{"formula": "LaAu4In2Ga", "sg": "R-3m", "xc": "ML-DFT-r2SCAN", "sunlight absorbed by an opaque piece [%]": 31.4}
{"formula": "SrAgSb2", "sg": "P4/nmm", "xc": "ML-DFT-r2SCAN", "predicted band gap with spin-orbit coupling [eV]": 0.00}